1. I-4 Ni3P(110) contact on Pmmm KAuO2(010): ML-r²SCAN+rVV10 with HSE06 band edges (remark: this method failed a lab check) n-type SBH 1.62 eV
2. Fm-3m TaN(100) contact on P6_3cm YInO3(11-20): ML-r²SCAN+rVV10 with HSE06 band edges (remark: this method failed a lab check) n-type SBH 0.07 eV
3. R3m NiS(11-20) on Fm-3m CdF2(110): ML-r²SCAN+rVV10 with HSE06 band edges (remark: this method failed a lab check) n-type SBH 1.12 eV
4. Fm-3m Ag(111) contact on Pbcm PbO(100): ML-r²SCAN+rVV10 with HSE06 band edges (remark: this method failed a lab check) n-type SBH 0.80 eV
5. Fm-3m Th(110) contact on P-31m BaSb2O6(10-11): ML-r²SCAN+rVV10 with HSE06 band edges (remark: this method failed a lab check) n-type SBH 0.25 eV
6. Pnma Ni3B(010) contact on P-3m1 BaMg2As2(0001): ML-r²SCAN+rVV10 with HSE06 band edges (remark: this method failed a lab check) n-type SBH 0.49 eV
7. P2_1/m TaSe3(001) contact on F-43m GaP(100), lattice match 3: ML-r²SCAN+rVV10 with HSE06 band edges (remark: this method failed a lab check) n-type SBH 1.70 eV
8. C2/c Pd5B2(100) contact on Pm-3m BaSnO3(100): ML-r²SCAN+rVV10 with HSE06 band edges (remark: this method failed a lab check) n-type SBH -0.11 eV
9. Fm-3m LuS(100) contact on I4mm Pb2ZrTiO6(100) [perovskite (110)]: ML-r²SCAN+rVV10 with HSE06 band edges (remark: this method failed a lab check) n-type SBH 0.41 eV
10. I4/mcm Mo5Si3(110) contact on P-3m1 Ge2Sb2Te5(0001): ML-r²SCAN+rVV10 with HSE06 band edges (remark: this method failed a lab check) n-type SBH 0.07 eV
11. Fm-3m Cu(110) contact on Fm-3m LiH(100): ML-r²SCAN+rVV10 with HSE06 band edges (remark: this method failed a lab check) n-type SBH 1.12 eV
12. P-6m2 WN(10-10) contact on P-4m2 AlInP2(001) [zincblende (100)]: ML-r²SCAN+rVV10 with HSE06 band edges (remark: this method failed a lab check) n-type SBH 1.63 eV
13. I4/mmm TaNi2(001) on I4/mcm TlInSe2(110): ML-r²SCAN+rVV10 with HSE06 band edges (remark: this method failed a lab check) n-type SBH 0.02 eV
14. Pm-3m LaPb3(100) contact on P2_1/c As2Se3(010), lattice match 2: ML-r²SCAN+rVV10 with HSE06 band edges (remark: this method failed a lab check) n-type SBH 0.93 eV
15. P4/mbm V3B2(201) contact on R-3m NaInS2(10-14): ML-r²SCAN+rVV10 with HSE06 band edges (remark: this method failed a lab check) n-type SBH 0.19 eV
16. Fm-3m NbN(100) contact on I4/mmm Na2HgO2(110): ML-r²SCAN+rVV10 with HSE06 band edges (remark: this method failed a lab check) n-type SBH 0.40 eV